Calculated results with some random noise added

## sapphire (Al2O3), Ge on the Al sublattice in the first coordination shell of Y on the Al sublattice
approximate HSE06 results
transition level above valence band (+1/-1): 5.55 eV

## beta-Si3N4, Hf_Si substitutional defect and the Hf-on-Si substitution side by side
approximate HSE06 results
remark: some electrons of Hf_Si–Hf_Si(-3) may be the host's own
transition level for -2/-3 relative to the VBM: 5.51 eV

## α-quartz SiO2, Ge in place of one Si atom beside Ga replacing a Si atom
approximate HSE06 results
+1/0 ionization level above the VBM: 0.36 eV

## diamond cubic Si (space group Fd-3m), single In atom replacing Si next to substitutional Te on the Si site
approximate HSE06 results
energy of the +1/0 transition above the valence band top: 1.11 eV

## monoclinic ZrO2 (space group P21/c), substitutional Al on the Zr sublattice paired with a Ta atom occupying a Zr site
approximate HSE06 results
remark: at or just beyond a band edge in HSE06
ε(-1/-2) referenced to the valence band edge: 5.32 eV

## polar orthorhombic HfO2, Ta occupying one Hf site adjacent to a single N atom replacing O
approximate HSE06 results
remark: some electrons of N_O–Ta_Hf(-6) may be the host's own; N_O–Ta_Hf(-6) may not be converged; some electrons of N_O–Ta_Hf(-8) may be the host's own; N_O–Ta_Hf(-8) may not be converged
ε(-6/-8) referenced to the valence band edge: 6.51 eV

## c-BN, V_B-V_N pair
approximate HSE06 results
transition level above valence band (+2/+1): 1.28 eV

## β-Ga2O3 (space group C2/m), chlorine substituting for oxygen beside calcium in place of one gallium atom
approximate HSE06 results
transition level for +2/+1 relative to the VBM: 0.08 eV